Output of a DFT surrogate for known or invented materials:

Al0.25Ga0.75As0.75P0.25/GaAs0.625Sb0.375 on InP(001) | ML-HSE06+SOC (remark: this method failed a lab check) | valence band step from GaAs₀.₆₂₅Sb₀.₃₇₅ to Al₀.₂₅Ga₀.₇₅As₀.₇₅P₀.₂₅: -0.36 eV
WYN₃ (C2/c, #15), substitutional As on the W site | an ML model of the study of a defect (r²SCAN, against HSE06's band edges) (remark: further charges may be stable) | defect formation energy at mid-gap under the most favorable growth conditions: 3.92 eV
Fm-3m Al(110) on I41/a SrAu2O4(110) | ML-r²SCAN+rVV10 with HSE06 band edges (remark: this method failed a lab check) | n-type barrier height: 0.99 eV
RuFeTe₄ (100) (Cmmm, #65) | ML-BEEF-vdW, on RPBE's structures | H adsorption energy (BEEF-vdW): -0.09 eV
MnSiS₃ (Pnma, #62) | ML-r²SCAN+rVV10 (remark: without LO-TO splitting) | highest-frequency Γ mode without LO–TO splitting: 561 cm-1
Ag₂BaSiTe₄ (I4̄2m, #121) | ML-hybrid DFT (HSE06) | electronic contribution to the dielectric constant: 7.82
Al₆HgAg₆O₁₃ (R3̄, #148), substitutional Bi on the Al site | ML-r²SCAN with HSE06 band edges (remark: further charges may be stable) | (+/0) level relative to the valence band maximum: 1.23 eV
InₓGa₁₋ₓSb (x = 0.625)/GaSb heterojunction grown on In₀.₂₅Al₀.₇₅Sb(110) | ML-HSE06+SOC (remark: this method failed a lab check) | valence band step from GaSb to In₀.₆₂₅Ga₀.₃₇₅Sb: 0.05 eV